A fitted model's guesses for materials that may not exist

Within ML-r2SCAN+D4, Bi2O2(TeO3) (Aem2) is found to have an enthalpy of formation of -1.30 eV/atom.